tetragonal Sc4Mn3Zn in No. 123 by ML-r²SCAN => μ_0M_s 0.566 T
Sc15CrO32 in C2/m by ML-r²SCAN+U => μ_0M_s 0.036 T
orthorhombic Fe6NiB2 in No. 71 by ML-r²SCAN => μ_0M_s 1.980 T
monoclinic Mn2GeO5 in No. 9 by ML-r²SCAN => μ_0M_s 0.017 T